Neural-network predictions for possibly hypothetical materials:

tetragonal NiMnPF (space group P4/nmm) | ML-GW (G0W0 from r2SCAN) | estimated band gap: 0.25 eV